To the reader: each result here is what a machine-learned model estimates the named functional would give, not a calculation or measurement. Some random noise has been added.

When a complex of the C monovacancy and Na at an interstitial site at nearest-neighbour separation in 3C-SiC is treated with ML-HSE06, the binding energy (cost of moving the two defects far apart, all species neutral) is about 3.3 eV.
The ML-HSE06 cluster binding energy (isolated neutral vacancy and dopants minus the neutral cluster) for a vacancy whose nearest neighbours include two Al and one N in silicon is about 4.6 eV.
Note that the ML-r2SCAN segregation energy (negative when the best interface site is more stable than a site inside the semiconductor) for a substitutional Ga atom at the interface that Ge(111) forms with Zr (hcp) (remark: an idealized interface) is -0.83 eV.
For the interstitial-to-cluster binding energy for interstitial Co attached to the Te2V complex in Si (remark: all defects neutral), the ML-HSE06 value is 2.7 eV.
Turning to the Zn(0001)/CrB-type TaB(111) interface with C impurities at 8.6e14 cm⁻² (remark: not checked against measurements), the ML-r2SCAN work of separation amounts to about 1.1 J/m².
The value we adopt for the ML-HSE06 association energy (energy released on pairing, with all species neutral) of a complex of the W-on-Ge substitution and the Pt interstitial at nearest-neighbour separation in quartz-type GeO2 is 4.5 eV.
